Q: What does ML-r²SCAN give for MnPd2Al6 (C2/m)?
A: The formation energy with spin-orbit coupling is -0.44 eV/atom.

Task: estimate the ML-r²SCAN result for Co3Au3Si2 (P63/mcm).
Answer: formation energy with spin-orbit coupling -0.06 eV/atom

Task: estimate the ML-r²SCAN result for Ba2ScCu2 (Ibam).
Answer: formation energy with spin-orbit coupling -0.01 eV/atom

Task: estimate the ML-r²SCAN result for orthorhombic Zr2AuO (Cmcm, No. 63).
Answer: formation energy with spin-orbit coupling -1.71 eV/atom

Q: What does ML-r²SCAN give for Ra3BaBi2O9 (P-3m1)?
A: The formation energy with spin-orbit coupling is -2.07 eV/atom.

Task: estimate the ML-r²SCAN result for tetragonal Zr5TiGa2 (P-4m2, No. 115).
Answer: formation energy with spin-orbit coupling -0.34 eV/atom

Q: What does ML-r²SCAN give for cubic Fe11Co2Pd3 (Pm-3m, No. 221)?
A: The formation energy with spin-orbit coupling is -0.05 eV/atom.

Task: estimate the ML-r²SCAN result for monoclinic CuTiTeO6 (C2/c, No. 15).
Answer: formation energy with spin-orbit coupling -1.69 eV/atom

Task: estimate the ML-r²SCAN result for orthorhombic Ir5Zn (Cmmm, No. 65).
Answer: formation energy with spin-orbit coupling -0.02 eV/atom

Task: estimate the ML-r2SCAN+rVV10 result for CsLiMgS2 (I-4m2).
Answer: formation energy with spin-orbit coupling -1.61 eV/atom

Q: What does ML-r2SCAN+rVV10 give for triclinic Bi2NiF12 (P-1, No. 2)?
A: The formation energy with spin-orbit coupling is -2.01 eV/atom.

Q: What does ML-r²SCAN give for monoclinic C6H5FN2O4 (C2/m, No. 12)?
A: The formation energy with spin-orbit coupling is -0.52 eV/atom.

Task: estimate the ML-r²SCAN result for BaSr3Ga8Si2Ge6Ir4 (Pmma).
Answer: formation energy with spin-orbit coupling -0.56 eV/atom

Task: estimate the ML-r²SCAN result for tetragonal ZnFe2GeN4 (I-42m, No. 121).
Answer: formation energy with spin-orbit coupling -0.24 eV/atom

Task: estimate the ML-r²SCAN result for Zn3Pt3Cl4F12 (Cmc21).
Answer: formation energy with spin-orbit coupling -1.72 eV/atom

Task: estimate the ML-r²SCAN result for Ca2Pd4InSr (P-3m1).
Answer: formation energy with spin-orbit coupling -0.68 eV/atom